This document contains no calculations or measurements, only machine-learned estimates of what each named method would give. Some random noise has been added.

With exchange and correlation described by ML-predicted HSE06, the pair dissociation energy (energy needed to split the neutral pair into isolated neutral defects) for the nearest-neighbour configuration of substitutional Mo on the Sc site and As occupying one Sc site in Sc2O3 is 1.13 eV.
With exchange and correlation described by ML-predicted r2SCAN, the energy of segregation (dopant at the optimal interface site minus dopant in the semiconductor) for the Ni_i defect where Ti2Ga3 (relaxed from COD 1522704) meets Si(111) (remark: an idealized interface) is -1.7 eV.
Note on β-gallia-type Ga2O3(010) covered first with Zr impurities at 1.1e15 cm⁻² and then with Al(001) (remark: not checked against measurements): relaxed adhesion energy (work per area to split the interface, minimized over which surface keeps the impurity) with ML-predicted r2SCAN is about 2.6 J/m².
When Ca on the Ge sublattice directly beside interstitial H in SiGe, ordered as zinc blende (the real alloy is random) (remark: all defects neutral) is treated with ML-predicted HSE06, the pair binding energy is 2.24 eV.
Turning to one Ni atom in an interstitial position sitting between the Gd3Si5 film and the Si(110) surface (remark: an idealized interface), the ML-predicted r2SCAN solute segregation energy (energy with the dopant at its preferred interface site less that with it in the semiconductor) amounts to -1.9 eV.
ML-predicted HSE06 pair dissociation energy (energy needed to split the neutral pair into isolated neutral defects) for S at a site normally held by O paired with one Mo atom in an interstitial position at nearest-neighbour distance in litharge-type SnO: 0.03 eV.
As for the nearest-neighbour configuration of a single Ru interstitial and an extra B atom between lattice sites in SiGe, ordered as zinc blende (the real alloy is random), the pair binding energy (neutral charge states, negative if unbound) with ML-predicted HSE06 comes out at 1.6 eV.
Turning to ZrSiO4 containing one Zn atom in an interstitial position and a single O vacancy as nearest neighbours (remark: all defects neutral), the ML-predicted HSE06 pair binding energy amounts to 2.85 eV.
Evaluating the neutral-pair binding energy for the Co_i defect and the Pt interstitial in adjacent positions in the cubic BN lattice with ML-predicted HSE06 gives 3.9 eV.
For the TiB/Si(110) interface with Ga on the Si sublattice (remark: an idealized interface), the ML-predicted r2SCAN bulk-to-interface transfer energy (dopant energy at the best interface site minus that in the semiconductor) is -1.0 eV.
What does ML-predicted r2SCAN give for the segregation energy (minimum dopant energy over interface sites minus its energy within the semiconductor) of Al on a host lattice site at the junction of W and Si(111) (remark: an idealized interface)? about -0.79 eV.
The table lists the ML-predicted HSE06 pair binding energy for Be on the Mo sublattice next to one W atom adsorbed on the sheet in monolayer MoS2 (remark: all defects neutral) as about 4.8 eV.
Turning to one Fe atom in an interstitial position at the boundary between SiGe(001) and a film of YGe (remark: an idealized interface), the ML-predicted r2SCAN segregation energy per dopant atom amounts to -1.5 eV.
For a system consisting of the Li_i defect in the first coordination shell of Br on the Se sublattice in WSe2 (P63/mmc), the ML-predicted HSE06 complex binding energy (sum of the two neutral formation energies minus that of the neutral pair) is about 0.6 eV.
Using ML-predicted HSE06, we find that the pair binding energy (energy of the isolated neutral defects minus that of the neutral pair) for one Ti atom in an interstitial position in the first coordination shell of F occupying one O site in rhombohedral LaAlO3 is -0.5 eV.
